Approximate values from a learned model for possibly hypothetical materials (not simulated directly):

Compound & Space group & Functional & VB spin splitting [meV] \\
\hline
Tl$_{3}$H$_{3}$SBrClO & P6$_{3}$/mmc & ML-r²SCAN + spin-orbit coupling & 0.00 \\